Learned estimates of DFT results for materials that may not exist:

- Ga2AgGeTeF7 (P-1): ML-r²SCAN+SOC valence spin splitting coefficient α 0.0000 eV Å
- Cu2LaS2 (C2/c): ML-r²SCAN+SOC valence spin splitting coefficient α 0.0000 eV Å